Estimated by a model fitted to DFT

Co(0001) on PtCoO2(11−20) (delafossite structure) was studied in ML-estimated r2SCAN+rVV10 (remark: this method has passed no lab check, and failed one on pairs that react), where its work of interfacial separation per unit area equals 3.1 J/m².